monoclinic HfZr₃Mo₈O₃₂ (space group C2)
functional: ML-r2SCAN
ε∞ (r2SCAN): 4.07

BaWO₄(101) covered by Fe(110)
functional: ML-r2SCAN+rVV10 with HSE06 band edges
Schottky barrier Φn: 1.80 eV

crystalline Fe₃Re/Al₂O₃ stack
functional: ML-r2SCAN
remark: a learned potential made the glass
unrelaxed Wad: 1.96 J/m^2

cubic LaTe(100) on top of hexagonal MoSe₂(0001), coincidence cell 2
functional: ML-r2SCAN+rVV10 with HSE06 band edges
remark: this method failed a lab check
Schottky barrier Φn: 0.37 eV

rhombohedral CaHo₃Sc₃S₈(0001) (space group R3̄m)
functional: ML-RPBE
RPBE-calculated adsorption energy E_ads for CH₃: 0.17 eV

tetragonal Sr₂Mn₃In₂GaSnRu₃ (space group P4mm)
functional: ML-r2SCAN, quasi-harmonic to first order
mean linear thermal expansion coefficient at 300 K from r2SCAN: 12.3 ppm/K

tetragonal CsRb₂HgH₅(101) (space group I4/mcm), from the bulk band edges
functional: ML-r2SCAN
ionization potential: 4.04 eV

cooperite (platinum(II) sulfide)
functional: ML-r2SCAN+rVV10
elastic shear modulus: 33.0 GPa